orthorhombic Ir2Si (010) grown on cubic MgSe2 (100)
functional: ML-r2SCAN+rVV10
remark: this method failed a lab check
separation work: 1.7 J/m²

cubic Mg2Ge (110) grown on rhombohedral RbHoO2 (0001)
functional: ML-r2SCAN+rVV10
remark: this method failed a lab check
separation work: 0.3 J/m²

P63/mmc Nd(0001) on I41/a CaWO4(001)
functional: ML-r2SCAN+rVV10
remark: this method failed a lab check
separation work: 1.7 J/m²

tetragonal SrO2 (001) grown on cubic ZnGa2O4 (100)
functional: ML-r2SCAN+rVV10
remark: this method failed a lab check
separation work: 1.0 J/m²

Fm-3m KF(100) on Fm-3m BaF2(111)
functional: ML-r2SCAN+rVV10
remark: this method failed a lab check
separation work: 0.3 J/m²

Immm Na2PtO2(011) on C2/c Ba2ZnO3(001)
functional: ML-r2SCAN+rVV10
remark: this method failed a lab check
separation work: 0.9 J/m²

β-PbF2 (111) grown on tetragonal K2MgH4 (001)
functional: ML-r2SCAN+rVV10
remark: this method failed a lab check
separation work: 0.4 J/m²

Fm-3m Cu(111) on Cmcm TiSi2(001), fit 2
functional: ML-r2SCAN+rVV10
remark: this method failed a lab check
separation work: 3.0 J/m²

fcc Au (111) grown on cubic GaAs (111)B
functional: ML-r2SCAN+rVV10
remark: this method failed a lab check
separation work: 1.5 J/m²

orthorhombic Nb2C (011) grown on cubic Cs2SnCl6 (111)
functional: ML-r2SCAN+rVV10
remark: this method failed a lab check
separation work: 1.6 J/m²

rhombohedral CaPtF6 (01-12) grown on rhombohedral GeSb2Te4 (0001)
functional: ML-r2SCAN+rVV10
remark: this method failed a lab check
separation work: 0.2 J/m²

I41/amd Sn(110) on Pnma MoO3(100)
functional: ML-r2SCAN+rVV10
remark: this method failed a lab check
separation work: 0.7 J/m²